Calculated results with some random noise added

[approximate HSE06] 2H-tungsten disulfide (No. 194), O(S)-V(W): binding energy of the complex ((O(S)–V(W))⁻² from O(S)⁰ + V(W)⁻², energy released on pairing) = 0.31 eV
[approximate HSE06] zinc-blende GaAs (F-43m), Ga on As's site next to Te on As's site: binding energy of the complex ((Ga(As)–Te(As))⁻¹ from Ga(As)⁻² + Te(As)⁺¹, energy released on pairing) = 0.84 eV
[approximate HSE06] 4H-silicon carbide, As(Si)-Oᵢ: binding energy of the complex (EF at the CBM, energy released on pairing) = 0.6 eV
[approximate HSE06] hafnia (HfO₂) (No. 29), Ti(Hf)-V(O): binding energy of the complex ((Ti(Hf)–V(O))⁻¹ from Ti(Hf)⁻¹ + V(O)⁰, energy released on pairing) = -0.19 eV